formula & symmetry & theory & result \\
\hline
Ni9Sc2Na & R-3m & ML-r2SCAN meta-GGA & intraband plasma frequency 3.1 eV \\
BaSr3Bi8P8 & P-4m2 & ML-r2SCAN+rVV10 & intraband plasma frequency 4.2 eV \\
Ag13ZnSr21Ba & Cmc21 & ML-r2SCAN meta-GGA & r2SCAN plasma frequency 1.8 eV \\
Th4C2Sb & Cmcm & ML-r2SCAN meta-GGA & intraband plasma frequency 2.4 eV \\